Surrogate-model predictions

I4/mmm NbGa3(001) with a Pm-3m TmAu(100) overlayer; ML-estimated r2SCAN+rVV10; work of separation: 2.97 J/m^2
I-4 Ni3P(101) on Pm-3m AuZn(110); ML-estimated r2SCAN+rVV10; work of separation: 2.58 J/m^2
Cmcm Ta3N5(001) with an I4/m Nb5Te4(110) overlayer; ML-estimated r2SCAN+rVV10 (remark: this method failed a lab check: work of separation); work of separation: 1.02 J/m^2
F-43m Li2AgSb(100) with a Fm-3m Yb(111) overlayer; ML-estimated r2SCAN+rVV10 (remark: this method failed a lab check: work of separation); work of separation: 1.36 J/m^2
R3m InSe(0001) with a Fm-3m Ac(111) overlayer; ML-estimated r2SCAN+rVV10 (remark: this method failed a lab check: work of separation); work of separation: 1.57 J/m^2
P63/mmc Cr2AlC(0001) on Fd-3m TiW(111) [bcc (111)]; ML-estimated r2SCAN+rVV10; work of separation: 4.91 J/m^2
P6/mmm LaCu2(10-11) with a Pm-3m YMg(100) overlayer; ML-estimated r2SCAN+rVV10; work of separation: 1.99 J/m^2
Fm-3m Co2FeSi(100) with a Pm-3m MgAu(111) overlayer; ML-estimated r2SCAN+rVV10; work of separation: 2.47 J/m^2
Zn(0001) on LaPO4(001); ML-estimated r2SCAN+rVV10 (remark: this method failed a lab check: a work of adhesion's change between two substrates); work of separation: 0.45 J/m^2
Pnma SrY2O4(001) with an I41md TaP(001) overlayer; ML-estimated r2SCAN+rVV10 (remark: this method failed a lab check: work of separation); work of separation: 2.49 J/m^2
I4/m Ga2Te5(101) with a Pmmn Cu3Al(021) overlayer; ML-estimated r2SCAN+rVV10 (remark: this method failed a lab check: work of separation); work of separation: 1.11 J/m^2
I-43m Pd16S7(110) with an Im-3m Ir3Ge7(110) overlayer; ML-estimated r2SCAN+rVV10; work of separation: 2.91 J/m^2
I4/mcm TiSb2(112) with a P-3m1 Ta2C(0001) overlayer; ML-estimated r2SCAN+rVV10; work of separation: 3.67 J/m^2
F-43m BN(111)A with a Fd-3m YIr2(111) overlayer; ML-estimated r2SCAN+rVV10 (remark: this method failed a lab check: work of separation); work of separation: 3.44 J/m^2
Sr(001) on α-cristobalite-structured SiO2(111); ML-estimated r2SCAN+rVV10 (remark: this method failed a lab check: a work of adhesion's change between two substrates); work of separation: 1.43 J/m^2
P63mc CdS(0001)B with a P-6m2 MoP(0001) overlayer; ML-estimated r2SCAN+rVV10 (remark: this method failed a lab check: work of separation); work of separation: 3.14 J/m^2
Pnma PdSi(101) with a Fm-3m Co(100) overlayer; ML-estimated r2SCAN+rVV10; work of separation: 3.73 J/m^2
Cmcm TiSi2(021) on Fm-3m ZrO2(110); ML-estimated r2SCAN+rVV10 (remark: this method failed a lab check: work of separation); work of separation: 1.13 J/m^2
P-6m2 LiPd(10-10) with a Fm-3m YP(100) overlayer; ML-estimated r2SCAN+rVV10; work of separation: 2.31 J/m^2
R-3m PdCoO2(0001) with a P4/mmm FePt(001) overlayer; ML-estimated r2SCAN+rVV10; work of separation: 4.75 J/m^2
P-31c Ti6O(0001) with a P42/mnm IrO2(110) overlayer; ML-estimated r2SCAN+rVV10; work of separation: 6.59 J/m^2
Cmcm InI(010) with a Pm-3m LaSn3(110) overlayer; ML-estimated r2SCAN+rVV10 (remark: this method failed a lab check: work of separation); work of separation: 0.64 J/m^2
C2/m Ni3Sn4(20-1) with a P6/mmm YGa2(10-11) overlayer; ML-estimated r2SCAN+rVV10; work of separation: 2.17 J/m^2
Hf(0001) on MgB2(10−11); ML-estimated r2SCAN+rVV10 (remark: this method has passed no lab check, and failed one on pairs that react); work of separation: 4.09 J/m^2
Pm-3m LaSn3(100) with a P4/mbm Nb3B2(110) overlayer; ML-estimated r2SCAN+rVV10; work of separation: 3.13 J/m^2
Fm-3m YP(100) with a Pm-3m ThTe(110) overlayer; ML-estimated r2SCAN+rVV10; work of separation: 1.13 J/m^2
Cmcm ZrSi2(010) on Fd-3m ZnCr2O4(100); ML-estimated r2SCAN+rVV10 (remark: this method failed a lab check: work of separation); work of separation: 2.96 J/m^2
Pm-3m BaMoO3(100) with a Fm-3m Al(111) overlayer; ML-estimated r2SCAN+rVV10; work of separation: 1.85 J/m^2
F-43m TiNiSn(110) with a Pm-3n Nb3Pt(110) overlayer; ML-estimated r2SCAN+rVV10 (remark: this method failed a lab check: work of separation); work of separation: 3.84 J/m^2
R-3m PtCoO2(01-12) with a Pmmn Cu3Sn(001) overlayer; ML-estimated r2SCAN+rVV10; work of separation: 1.59 J/m^2
P4/mmm TiAl(101) with a C2/m TaSb2(001) overlayer; ML-estimated r2SCAN+rVV10; work of separation: 3.26 J/m^2
P4/nmm Ta2Se(001) with a P63/mmc AuSn(10-10) overlayer; ML-estimated r2SCAN+rVV10; work of separation: 0.58 J/m^2